All values below are estimates from a machine-learned model of what the named method would give, not calculations or measurements. Some random noise has been added.

Estimated HSE06 binding energy (separated minus paired, all defects neutral) for the first-neighbour pair formed by Sn substituting for Ge and substitutional Cr on the Si site in SiGe: about 0.1 eV.
The estimated HSE06 functional places the pair binding energy (neutral charge states, negative if unbound) for a single Zr interstitial as a nearest neighbour of F at a site normally held by Ge in Ge (Fd-3m) at about 2.5 eV.
The estimated HSE06 prediction for the trapping energy (energy released when the neutral cluster binds one more neutral interstitial) of Ni at an interstitial site held at a monovacancy with two Ge substituted in its first shell in Si (Fd-3m) is 3.5 eV.
Modelling substitutional Mo on the Si site adjacent to Sr occupying one Si site in silicon with estimated HSE06, one finds that the defect binding energy (pair and separate parts all uncharged, positive means bound) is about 2.54 eV.
Property: total neutral-cluster binding energy; system: a vacancy decorated with one Sb and three Mg on adjacent substitutional sites in Si; estimated HSE06 value: 6.4 eV.
For a system consisting of a complex of a single Co interstitial and O occupying one Ge site at nearest-neighbour separation in SiGe, ordered as zinc blende (the real alloy is random), the estimated HSE06 neutral-pair binding energy (positive when the pair is more stable than its separate neutral parts) is 1.8 eV.
Estimated HSE06 puts the interstitial trapping energy (energy before capture minus energy after, neutral charge states throughout) for Pd at an interstitial site attached to a single Ga4V defect in Ge (Fd-3m) at about 3.24 eV.
Our estimated HSE06 estimate of the vacancy-dopant cluster binding energy (amount by which the neutral cluster lies below all its isolated neutral parts) for the dopant-decorated vacancy NSbV in Ge is 3.19 eV.
If estimated HSE06 is used for an interstitial Ti atom trapped by a single In3V defect in germanium, the resulting capture energy (drop in energy on adding one neutral interstitial to the neutral cluster) is 2.1 eV.
If you need the trapping energy (energy released when the neutral cluster binds one more neutral interstitial) for the Te4V cluster in germanium after capturing the Au interstitial, estimated HSE06 gives about 1.5 eV.
We report the estimated HSE06 pair binding strength (energy by which the neutral pair lies below its separate neutral constituents) for Re occupying one Si site as a nearest neighbour of the Cr_i defect in SiGe as 2.4 eV.
Evaluating the incremental interstitial binding energy for the complex formed when an extra Zn atom between lattice sites joins the vacancy-dopant cluster Se4V in germanium (remark: all defects neutral) with estimated HSE06 gives 1.75 eV.
For the pair dissociation energy (energy needed to split the neutral pair into isolated neutral defects) for the Pt_Ge substitutional defect and Nb occupying one Ge site in adjacent positions in the SiGe (F-43m) lattice, the estimated HSE06 value is 2.00 eV.
For reference, the estimated HSE06 pair binding energy (neutral charge states, negative if unbound) for Fe on the Ge sublattice with Al on the Ge sublattice as its nearest neighbour in Ge is about 0.11 eV.
